Machine-learning estimates, not calculations

θ-Al2O3, Sc substituting for Al in the first coordination shell of the Se-on-O substitution by ML-estimated HSE06 → reaction energy gain for Sc_Al(0) + Se_O(0) → Sc_Al–Se_O(0) 0.06 eV
cubic GaSb, nearest-neighbor pair of Ga in place of one Sb atom and an As_Sb substitution by estimated HSE06 → E_B (neutral) 0.15 eV
anatase TiO2, Ti vacancy beside a Lu atom occupying a Ti site by ML-estimated HSE06 → fixed-charge binding energy for Lu_Ti(0) + v_Ti(0) → Lu_Ti–v_Ti(0) 0.67 eV
silicon, C at a site normally held by Si immediately neighbouring Mg at a site normally held by Si by surrogate HSE06 → energy released by the reaction C_Si(0) + Mg_Si(0) → C_Si–Mg_Si(0) 1.08 eV